Neural-network predictions (not calculations):

crystal; symmetry; case; method; remark; result
SrTiO₃ (110) [Pm3̄m]/GdAlO₃ (001) [Pnma] interface, lattice match 3; -; -; ML-r²SCAN+rVV10 with HSE06 band edges; 4f levels left out; valence band step from GdAlO₃ to SrTiO₃ 0.1 eV
Bi₂MgSrNa₂; No. 26; -; ML-r²SCAN+rVV10; -; predicted bandgap 0.5 eV
nickel containing dissolved niobium at 800 kelvin; -; -; ML-r2SCAN meta-GGA; -; free energy of grain boundary segregation -0.6 eV
PdGa (100) [P2₁3] contact on SrZnF₄ (001) [I4₁/a]; -; -; ML-r²SCAN+rVV10 with HSE06 band edges; this method failed a lab check; Schottky barrier height for electrons 1.8 eV
In₃CuSr₂; No. 156; Sr–Cu antisite pair, charge: 0; ML-r2SCAN meta-GGA; -; energy cost of swapping two nearby atoms 2.3 eV
Bi₄CuAg₃Ba₂; No. 115; -; ML-r2SCAN meta-GGA; -; predicted bandgap 0.0 eV
non-crystalline hafnium tantalum yttrium oxynitride (Ta/(Hf+Ta+Y) = 0.12, Y/(Hf+Ta+Y) = 0.08, N/(N+O) = 0.18); -; -; ML-r²SCAN with HSE06's shift; "a learned potential made the glass; this method failed a lab check"; predicted optical band gap E_g from the Tauc plot 3.9 eV
C₅H₃N₂S₂; No. 4; -; ML-r²SCAN, quasi-harmonic to first order; -; direction-averaged linear expansion coefficient α_L(300 K) computed with the r2SCAN functional 22 ppm/K
Au2TeO6; P21/c; (011) surface, from the bulk band edges; ML-HSE06 hybrid DFT; -; E_vac − E_VBM 8.6 eV
Mo₂Nb₃NaO₁₄; No. 166; (011̄2) facet; ML-r2SCAN meta-GGA; -; surface formation energy 0.6 J/m^2
a-Mg₀.₆₆Ta₀.₁₇B₀.₁₇; -; -; ML-r2SCAN meta-GGA; a learned potential made the glass; formation energy 0.1 eV per atom
Pm-3m Ti3InN(100) on P3121 BaZnO2(10-10); -; -; ML-r²SCAN+rVV10; this method failed a lab check; work of separation per unit area 2.6 J/m^2
TiS₂/1L-SnSe₂ contact; -; -; ML-r²SCAN+rVV10 with HSE06 band edges; this method failed a lab check; Schottky barrier height for electrons 0.7 eV
CuY₂TlTeSe₃; No. 160; -; ML-r²SCAN+rVV10; -; ΔE_f -1.4 eV per atom
RuMn2; Immm; (051) surface; ML-r2SCAN meta-GGA; -; WF 4.4 eV
graphite/1L-Bi₂Se₃ contact; -; -; ML-r²SCAN+rVV10; -; work of separation without relaxation 0.3 J/m^2
AlBa₂KO₄; No. 11; -; ML-r2SCAN meta-GGA; -; m_e* 0.7 m0
non-crystalline Si₀.₆₉Al₀.₁₄B₀.₁₁Mg₀.₀₆O₁.₈₁₅; -; -; ML-r²SCAN with HSE06's shift; "a learned potential made the glass; this method failed a lab check"; predicted optical band gap E_g from the Tauc plot 7.1 eV
barium yttrium tantalate; No. 87; -; ML-HSE06 hybrid DFT; -; ion-clamped dielectric constant 4.0
C₁₁H₁₄N₂O₃; No. 156; (0001) facet, from the bulk band edges; ML-HSE06 hybrid DFT; -; E_vac − E_VBM 5.7 eV
TiZr₂N₄; No. 91; at 300 K; ML-r2SCAN meta-GGA; -; lattice thermal conductivity without isotope scattering 5 W/(m K)
LaₓY₁₋ₓGaO₃ (x = 0.5)–NaSbO₃ heterointerface on a (001) LaAlO₃ substrate; -; -; an ML model of a dielectric-dependent hybrid + SOC; this method failed a lab check; conduction band step from La₀.₅Y₀.₅GaO₃ to NaSbO₃ -2.9 eV
TiAlSmO₅; No. 55; -; ML-r2SCAN meta-GGA; -; static dielectric constant ε_0 18
SnAu₃Mg; No. 59; (001) facet; ML-r2SCAN meta-GGA; -; surface formation energy 0.6 J/m^2
GaBe₂LiSe₄; No. 121; Li vacancy; ML-r²SCAN+rVV10 with HSE06 band edges; further charges may be stable; transition level ε(-/0) measured from the VBM 0.5 eV
crystalline Pd–a-HfO₂ interface; -; -; ML-r2SCAN meta-GGA; "a learned potential made the glass; this method failed a lab check"; effective work function 5.2 eV
Fe3Al on amorphous ZrO2 with 2 O/nm² between them; -; -; ML-r2SCAN meta-GGA; "a learned potential made the glass; this method failed a lab check"; effective work function 4.1 eV
amorphous Ti13Te87; -; -; ML-r²SCAN with HSE06's shift; "a learned potential made the glass; this method failed a lab check"; predicted optical band gap E_g from the Tauc plot 0.6 eV
PbZr0.75Sn0.25O3/Ba0.5Pb0.5Hf0.5Ti0.5O3 on SrTiO3(001); -; -; an ML model of a dielectric-dependent hybrid + SOC; this method failed a lab check; valence band step from Ba₀.₅Pb₀.₅Hf₀.₅Ti₀.₅O₃ to PbZr₀.₇₅Sn₀.₂₅O₃ 0.2 eV
AlCd₂AgTe₄; No. 121; Na replacing Te, in the growth that favours it most; ML-r²SCAN+rVV10 with HSE06 band edges; further charges may be stable; energy of defect formation with the Fermi level at the gap centre 2.4 eV
crystalline MoHfC₂–a-Al₂O₃ interface; -; -; ML-r2SCAN meta-GGA; "a learned potential made the glass; this method failed a lab check"; effective work function 3.9 eV
Al₉Sb₇Te₃; No. 8; -; ML-r²SCAN+rVV10; -; m_e* 0.4 m0